Estimates, from a fitted model

Key facts about KAgC2N1.84O0.16
• ML-estimated highest Γ-point phonon frequency: 2015 cm^-1
Key facts about NaCa13 intermetallic
• ML-estimated elastic constant C11: 25 GPa